# Predictions of a model fitted to DFT for materials that may not exist (not simulated directly)

We ran ML-r²SCAN on SrMg<sub>4</sub>Ir<sub>2</sub> (P4<sub>2</sub>/mnm) and found that its formation energy is -0.31 eV/atom.
When N-site C (C<sub>N</sub>) in Li<sub>6</sub>NBr<sub>3</sub> (Ibca) is calculated with ML-DD-RSH-CAM (remark: further charges may be stable), the (-1/0) level relative to the valence band maximum is 3.66 eV.
We ran ML-r²SCAN on the (02-21) surface of Zr2FeCo3 (R-3m) and found that its E<sub>vac</sub> − E<sub>F</sub> is 3.92 eV.
We ran ML-r²SCAN on Y2ScPdO (P4/mmm) and found that its ρ(300 K) is 58 μΩ-cm.
We ran ML-r²SCAN on Mg<sub>4</sub>GeAu<sub>2</sub> (Cmcm) and found that its predicted band gap is 0.00 eV.
We ran ML-r²SCAN on LiPdSe<sub>2</sub> (R-3m) and found that its modulus of rigidity is 24.2 GPa.
We ran ML-r2SCAN+rVV10 on amorphous Si48In25W14Sn13 oxide (remark: a learned potential made the glass) and found that its formation energy per atom is -2.39 eV/atom.
We ran ML-r²SCAN on the (130) surface of ZrNbInGe3 (C2) and found that its surface energy per unit area is 1.34 J/m².
When the (11-20) surface of Sc4WGe5As5 (P63mc) is calculated with ML-RPBE, the ΔE<sub>ads</sub>(OH) at the RPBE level is -1.37 eV.
When NiAg5Al2 (P4/mmm) is calculated with ML-r²SCAN, the formation energy is -0.07 eV/atom.
We ran ML-r²SCAN on GaAl<sub>2</sub>Sb<sub>3</sub> (Cc) and found that its clamped-ion dielectric permittivity ε(∞) is 11.4.
When a Cd(0001)/LaAlO<sub>3</sub>(10−14) (rhombohedral perovskite structure) stack is calculated with ML-r2SCAN+rVV10 (remark: this method failed a lab check), the work of separation W<sub>sep</sub> is 0.63 J/m².